# A fitted model's guesses for materials that may not exist

[ML-r²SCAN] samarium tantalum carbide SmTa26C27 [Fm-3m, #225]: V/N = 11.3 Å3/atom